At the ML-r2SCAN with HSE06's shift level, amorphous Y51Na49 oxynitride with 65% N (remark: a learned potential made the glass; this method failed a lab check) shows a predicted band gap energy by the Tauc method of 2.45 eV. At the ML model of a dielectric-dependent hybrid + SOC level, the β-(Al$_{0.75}$Ga$_{0.25}$)$_{2}$O$_{3}$/β-AlIn$_{0.5}$Ga$_{0.5}$O$_{3}$ heterojunction, pseudomorphic on β-Al$_{0.5}$Ga$_{1.5}$O$_{3}$(−201) (remark: this method failed a lab check) shows a ΔE$_{c}$ (β-AlIn$_{0.5}$Ga$_{0.5}$O$_{3}$ relative to β-Al$_{1.5}$Ga$_{0.5}$O$_{3}$) of -1.03 eV. At the ML-r²SCAN level, a neutral Hf-site vacancy in LaHfZn$_{2}$ (P4/mmm, tetragonal) (Hf-rich conditions) shows an E$_{form}$ of 1.80 eV. According to ML-r2SCAN+rVV10 with HSE06 band edges, Pnnm FeAs2(010) on Pm-3m BaSnO3(100) has a ΔE$_{v}$ (FeAs$_{2}$ relative to BaSnO$_{3}$) of 1.60 eV. According to ML-r²SCAN, the (0 0 1) surface plane of Ba$_{4}$AgF$_{10}$ (Cmme, orthorhombic) has an IP of 6.47 eV. At the ML-r2SCAN+rVV10 level, Ga$_{0.33}$Zn$_{0.27}$Nb$_{0.2}$Al$_{0.2}$O$_{x}$ glass (remark: a learned potential made the glass) shows a volumetric mass density of 4.75 g/cm³. According to ML-r²SCAN, Sr$_{2}$ZnSiS$_{5}$ (P4/nmm, tetragonal) has an ε$_{s}$ of 11.3. According to ML-r²SCAN, Ge–As–Te–S glass (41 at.% Ge, 17 at.% As, 3 at.% Te and 39 at.% S) (remark: a learned potential made the glass) has an ε(0) of 15.6. At the ML model of the study of adsorption in HSE06 (starting from r2SCAN's structures) level, the (0 0 1) surface plane of Mo$_{3}$MnSi$_{5}$ (P2, monoclinic) shows a ΔE$_{ads}$(HCOO) at the HSE06 level of -2.01 eV. At the ML-r²SCAN level, Ta$_{24}$Mn$_{3}$BeRu$_{4}$ (Pm, monoclinic) shows a rigidity modulus of 94 GPa. According to ML-GGA-PBEsol, the (2 1 2) surface plane of MgNb$_{2}$Sn (P4$_{2}$/mmc, tetragonal) has an E$_{vac}$ − E$_{F}$ of 3.93 eV. At the ML-r²SCAN level, the Cr impurity in Pt at T = 650 K shows a Gibbs free energy of grain boundary segregation of 0.07 eV.